ML-r²SCAN predicts that HfTa on an a-HfSiO₄ substrate (remark: a learned potential made the glass; this method failed a lab check) has an effective workfunction Φ_eff of 3.97 eV. ML-r²SCAN predicts that crystalline IrMo on an a-ZrO₂ substrate, interfacial oxygen 7 nm⁻² (remark: a learned potential made the glass; this method failed a lab check) has an effective workfunction Φ_eff of 5.12 eV. ML-r²SCAN gives crystalline Ti₃HfN₄ on an a-ZrO₂ substrate (remark: a learned potential made the glass; this method failed a lab check) an effective workfunction Φ_eff of 3.60 eV. ML-r²SCAN predicts that crystalline Mo₃VC₄ on an a-ZrO₂ substrate, interfacial oxygen 4.5 nm⁻² (remark: a learned potential made the glass; this method failed a lab check) has an effective workfunction Φ_eff of 4.15 eV. ML-r²SCAN predicts that ReRu on amorphous HfSiO4 with 4.5 O/nm² between them (remark: a learned potential made the glass; this method failed a lab check) has an effective workfunction Φ_eff of 5.09 eV. ML-r²SCAN predicts that PtTl on an a-HfO₂ substrate, interfacial oxygen 4.5 nm⁻² (remark: a learned potential made the glass; this method failed a lab check) has an effective workfunction Φ_eff of 5.33 eV. ML-r²SCAN gives crystalline Mn on an a-Al₂O₃ substrate (remark: a learned potential made the glass; this method failed a lab check) an effective workfunction Φ_eff of 4.35 eV. ML-r²SCAN predicts that crystalline MoAlN₂ on an a-SiO₂ substrate (remark: a learned potential made the glass; this method failed a lab check) has an effective workfunction Φ_eff of 3.42 eV. ML-r²SCAN gives crystalline Hf3AlN4 on amorphous Al2O3 (remark: a learned potential made the glass; this method failed a lab check) an effective workfunction Φ_eff of 4.51 eV. ML-r²SCAN predicts that W₃Pb on an a-HfO₂ substrate (remark: a learned potential made the glass; this method failed a lab check) has an effective workfunction Φ_eff of 4.24 eV. ML-r²SCAN gives Ir₃Ta on an a-HfSiO₄ substrate (remark: a learned potential made the glass; this method failed a lab check) an effective workfunction Φ_eff of 4.73 eV. ML-r²SCAN predicts that Sc₃Zr on an a-Al₂O₃ substrate (remark: a learned potential made the glass; this method failed a lab check) has an effective workfunction Φ_eff of 3.47 eV. ML-r²SCAN predicts that crystalline MoTaC₂ on an a-Al₂O₃ substrate (remark: a learned potential made the glass; this method failed a lab check) has an effective workfunction Φ_eff of 4.04 eV. ML-r²SCAN gives largely disordered BeRh on an a-Al₂O₃ substrate, interfacial oxygen 4.5 nm⁻² (remark: a learned potential made the glass; this method failed a lab check) an effective workfunction Φ_eff of 4.70 eV. ML-r²SCAN gives largely disordered BaRu on amorphous HfO2 with 4.5 O/nm² between them (remark: a learned potential made the glass; this method failed a lab check) an effective workfunction Φ_eff of 3.32 eV. ML-r²SCAN gives Nb₃Os on an a-SiO₂ substrate (remark: a learned potential made the glass; this method failed a lab check) an effective workfunction Φ_eff of 3.93 eV.